Predictions of a model fitted to DFT for possibly hypothetical materials:

an ML model of a learned potential run on Te₅₈Sb₂₁As₂₁ glass finished: density (d) = 5.80 g/cm³
an ML model of a learned potential run on amorphous Sb9Te91 finished: density (d) = 6.01 g/cm³
an ML model of a learned potential run on Se₇₆S₁₆Ga₈ glass finished: density (d) = 3.88 g/cm³
an ML model of a learned potential run on Ta₂O₅/SiO₂-doped La₂O₃ glass (11.7 mol% Ta₂O₅ and 5.8 mol% SiO₂) finished: density (d) = 6.09 g/cm³